Output of a DFT surrogate for real and hypothetical materials:

## CaNbRh2 (P4/mmm)
ML-r2SCAN results
ε2 at 2 eV excluding the intraband (Drude) term: 17.8

## Au5 In2 Pt1 Sb2 Sr5 (C2/m)
ML-r2SCAN results
ε2 at 2 eV excluding the intraband (Drude) term: 16.0

## Ge3 Tc2 Ti3 (P63/mcm)
ML-r2SCAN results
ε2 at 2 eV excluding the intraband (Drude) term: 24.1

## Ru5Pd4 (I4/mmm)
ML-r2SCAN results
ε2 at 2 eV excluding the intraband (Drude) term: 34.0